Estimates from a network trained on simulations for known or invented materials (not simulated directly):

The neutral V_{Zn} defect in Al4 S1 Sb4 Zn1 (space group R3m) (Zn-rich) was studied in ML-r2SCAN+rVV10, where its unrelaxed E_form equals 2.22 eV.
A neutral B vacancy in ReB (space group Cmcm) (B-rich) was studied in ML-r2SCAN meta-GGA, where its unrelaxed E_form equals 1.20 eV.
Within ML-r2SCAN meta-GGA, the neutral V_{Ru} defect in Ge1 Ru1 Y1 (space group Pnma) (Ru-rich) is found to have an unrelaxed E_form of 1.14 eV.
The neutral V_{Ta} defect in Pd2 Ta1 (space group Pnma) (Ta-rich) was studied in ML-r2SCAN meta-GGA, where its unrelaxed E_form equals 2.82 eV.
Within ML-r2SCAN meta-GGA, the neutral V_{Al} defect in ordered In2.5Al1.5Ni (space group Cmcm) (Al-rich) is found to have an unrelaxed E_form of 1.00 eV.
The neutral V_{Nb} defect in Ga1 Nb1 O4 (space group Pnc2) (Nb-rich) was studied in ML-r2SCAN meta-GGA, where its unrelaxed E_form equals 18.3 eV.
A neutral Al vacancy in CdAl4Sb4S (space group R3m) (Al-rich) was studied in ML-r2SCAN+rVV10, where its unrelaxed E_form equals 3.63 eV.
The neutral V_{Ga} defect in Ag1 Ga5 Y1 (space group P4/mmm) (Ga-rich) was studied in ML-r2SCAN meta-GGA, where its unrelaxed E_form equals 0.56 eV.
The neutral V_{S} defect in Hf2 S1 (space group Pnnm) (S-rich) was studied in ML-r2SCAN meta-GGA, where its unrelaxed E_form equals 4.51 eV.
The neutral V_{N} defect in Cu6 N2 Te1 Ti1 (space group I-42m) (N-rich) was studied in ML-r2SCAN meta-GGA, where its unrelaxed E_form equals 2.22 eV.
A neutral Rh vacancy in Cr5Rh6Ga (space group Immm) (Rh-rich) was studied in ML-r2SCAN meta-GGA, where its unrelaxed E_form equals 2.27 eV.
Within ML-r2SCAN meta-GGA, a neutral Zn vacancy in SrZnF4 (space group I41/a) (Zn-rich) is found to have an unrelaxed E_form of 10.0 eV.
The neutral V_{Ga} defect in Ca1 Co26 Ga5 Ni6 Sc4 (space group P4/mmm) (Ga-rich) was studied in ML-r2SCAN meta-GGA, where its unrelaxed E_form equals 2.45 eV.
The neutral V_{Hf} defect in Ca1 Hf2 Pd2 (space group P4/nmm) (Hf-rich) was studied in ML-r2SCAN meta-GGA, where its unrelaxed E_form equals 2.56 eV.
Within ML-r2SCAN meta-GGA, the neutral V_{Y} defect in N2 Ti1 Y1 (space group P4/mmm) (Y-rich) is found to have an unrelaxed E_form of 4.80 eV.
Within ML-r2SCAN+rVV10, the neutral V_{Ge} defect in Cd1 Ge7 Te8 (space group R3m) (Ge-rich) is found to have an unrelaxed E_form of 0.448 eV.